Machine-learning estimates, not calculations

Calculations on a nearest-neighbor pair of an extra, interstitial Cl atom and Cl substituting for O in tetragonal GeO2 with ML-predicted HSE06 yield a binding energy, neutral complex from neutral partners of 2.26 eV. With ML-estimated r2SCAN, we obtain for Ca migration by the interstitial mechanism in BAs in F-43m (zinc-blende, charge +2) a rate-limiting migration barrier of 1.98 eV. With surrogate HSE06, we obtain for interstitial Si and a single Na interstitial side by side in diamond cubic Si in Fd-3m (remark: shallow levels aren't counted) an energy of the +3/+1 transition above the valence band top of 0.16 eV. Calculations on a complex of Al replacing a C atom and Zn at a C site in 4H-SiC with surrogate HSE06 yield a stabilization energy of the pair in Al_C(0) + Zn_C(-1) → Al_C–Zn_C(-1) of 1.04 eV. With ML-HSE06, we obtain for Mn at a Zr site beside C substituting for O in monoclinic ZrO2 (remark: shallow levels aren't counted) an energy of the +4/+2 transition above the valence band top of 2.8 eV. Calculations on Mo on Ga's site next to interstitial Li in β-Ga2O3 with estimated HSE06 (remark: shallow levels aren't counted) yield an energy of the +2/+1 transition above the valence band top of 2.72 eV. With ML-r2SCAN, we obtain for Ca migration by the interstitial mechanism in ZrSiO4 in I41/amd (zircon-type, charge +2) a migration barrier of 0.31 eV. With estimated HSE06, we obtain for a nearest-neighbor pair of Li on the Hf site and Br replacing an O atom in HfO2 in Pca21 a binding energy of the pair in charge state -4 of 0.81 eV. With ML-HSE06, we obtain for the Mg_Mo-Fe_i complex in bulk 2H-MoS2 a binding energy of the complex formed via Mg_Mo(-1) + Fe_i(+1) → Mg_Mo–Fe_i(0) of 2.02 eV. Calculations on Sr substituting for Al next to an extra, interstitial Ni atom in alpha-Al2O3 in R-3c with ML-HSE06 yield a binding energy (Fermi level at mid-gap) of 0.73 eV. Calculations on a nearest-neighbor pair of substitutional rhenium on the zinc sublattice and copper in place of one zinc atom in wurtzite ZnO with estimated HSE06 (remark: shallow levels aren't counted) yield a ε(+1/0) above the valence band maximum of 2.33 eV. With ML-estimated HSE06, we obtain for the H_i defect immediately neighbouring a single Y atom replacing Ga in wurtzite GaN a complex binding energy with E_F at the valence band's top of 0.54 eV.